compound, space group, functional, hydrostatic bulk modulus [GPa]
Au₃InVLa₃, R3̄m, ML-r²SCAN, 69
InPd₇Te₂, I4/mmm, ML-r²SCAN, 131